Output of a DFT surrogate for real and hypothetical materials (not calculations).

We ran ML-HSE06 hybrid DFT on VMnNaO₄ in Pnma, #62 and found that its ε_inf is 3.68.
We ran ML-r2SCAN meta-GGA on AlSbSi2As8Te6 in R3 and found that its ε_inf is 10.3.
When BiSbS₃ in Ima2, #46 is calculated with ML-HSE06 hybrid DFT, the ε_inf is 10.1.
When MgS₂O₆F₂ in P-3, #147 is calculated with ML-r2SCAN meta-GGA, the ε∞ (r2SCAN) is 2.11.
When TcSr₂NaO₆ in P2₁/c, #14 is calculated with ML-r2SCAN meta-GGA, the ε∞ (r2SCAN) is 4.86.
When RbBr in Fm-3m, #225 is calculated with ML-r2SCAN and r2SCAN+rVV10, the ε_inf is 2.43.
When Zr₄O₁₁H₆ in C2, #5 is calculated with ML-HSE06, on the structure from r2SCAN, the optical dielectric constant ε∞ calculated with HSE06 is 3.54.
We ran ML-r2SCAN meta-GGA on SrSO₄ in Cmcm, #63 and found that its ε_inf is 2.47.
When MnSrO₃ in P6₃/mmc, #194 is calculated with ML-HSE06 hybrid DFT, the ε_inf is 5.26.
We ran ML-r2SCAN meta-GGA on Nd4O4Se3 in R-3 and found that its ε∞ (r2SCAN) is 6.79.
When In₂SrAs₂ in P-43m, #215 is calculated with ML-r2SCAN meta-GGA, the ε∞ (r2SCAN) is 13.5.
When TiMnCa₄O₈ in R-3m, #166 is calculated with ML-HSE06 hybrid DFT, the ε_inf is 4.33.
When InLu₃O₆ in P-1, #2 is calculated with ML-r2SCAN meta-GGA, the ε∞ (r2SCAN) is 3.97.
When Cs₂SeCl₄ in P4/mmm, #123 is calculated with ML-r2SCAN and r2SCAN+rVV10, the ε_inf is 2.86.
When Tl2ZrO3 in P21/m is calculated with ML-r2SCAN and r2SCAN+rVV10, the ε_inf is 6.12.
When V₃K₁₁Cl₄O₉F₄ in P-1, #2 is calculated with ML-HSE06 hybrid DFT, the ε_inf is 2.30.